These calculated values have been blurred a little, so none is exact.

Approximate r2SCAN | crystalline Au on amorphous ZrO2 (remark: a learned potential made the glass) | unrelaxed work of separation | about 0.1 J/m2
For the unrelaxed work of separation of AgHf on amorphous HfO2 (remark: a learned potential made the glass), approximate r2SCAN yields about 2.47 J/m2.
Question: For the crystalline AgNi/HfO$_{2}$ interface, with 4.5 O/nm² at the interface (remark: a learned potential made the glass), what is the unrelaxed work of separation in approximate r2SCAN? Answer: about 2.1 J/m2.
Within approximate r2SCAN, the unrelaxed work of separation for the Co$_{3}$Ir/HfO$_{2}$ interface (remark: a learned potential made the glass) comes to 2.3 J/m2.
Question: For the Pt$_{3}$Hf/Al$_{2}$O$_{3}$ interface (remark: a learned potential made the glass), what is the unrelaxed work of separation in approximate r2SCAN? Answer: about 1.51 J/m2.
For a system consisting of crystalline Cu on amorphous HfO2 (remark: a learned potential made the glass), the approximate r2SCAN unrelaxed work of separation is 0.3 J/m2.
The approximate r²SCAN+rVV10 prediction for the unrelaxed work of separation W$_{sep}$ of 1L MoTe$_{2}$ on a NiSi$_{2}$(110) electrode is 0.23 J/m2.
With exchange and correlation described by approximate r2SCAN, the unrelaxed work of separation for largely disordered Cd3Lu on amorphous ZrO2 with 4.5 O/nm² between them (remark: a learned potential made the glass) is about 4.14 J/m2.
Applied to 1L h-BN on an Au(100) electrode, approximate r²SCAN+rVV10 gives the unrelaxed work of separation W$_{sep}$ as about 0.42 J/m2.
What does approximate r²SCAN+rVV10 give for the unrelaxed work of separation W$_{sep}$ of monolayer MoSSe (Se side down) on ZrN(100)? 0.39 J/m2.
